ML-r²SCAN with HSE06 band edges gives interstitial Ga in ZnGa2SiAs4 [I-4] (in the growth that favours it most) (remark: further charges may be stable) a defect formation enthalpy with the Fermi energy at midgap of 3.07 eV.

ML-r²SCAN gives a (110)-oriented surface of CuNi2Ru [P4/mmm, No. 123] a workfunction of 4.82 eV.

ML-r²SCAN predicts that the (310) surface of FeMn [Pm-3m] has a meta-GGA (r2SCAN) adsorption energy for *S of -2.71 eV.

ML-r²SCAN gives crystalline AuTc on amorphous ZrO2 (remark: a learned potential made the glass; this method failed a lab check) an eWF of 4.49 eV.

ML-HSE06+SOC predicts that an InP/AlSb0.5As0.5 heterostructure, (001) orientation, at the in-plane lattice constant of GaAs (remark: this method failed a lab check) has a ΔEv (first layer relative to the second layer) of -0.54 eV.

ML-r²SCAN gives Ag2Ca5Zn [I4/mcm, No. 140] an intraband plasma frequency of 3.13 eV.

ML-r²SCAN predicts that Sr3ZnCu2 [Cmcm] has a bulk modulus K of 26.1 GPa.

ML-r²SCAN gives the (11-20) surface of TiSi3C4 [P3m1] an ionization potential of 5.22 eV.